Task: estimate the ML-r2SCAN result for CaPuS3 (Pnma).
Answer: hole mass 1.31 mₑ

Q: What does ML-optB86b-vdW give for AgSr2GaS4 (I-42m, tetragonal)?
A: The predicted energy gap is 1.75 eV.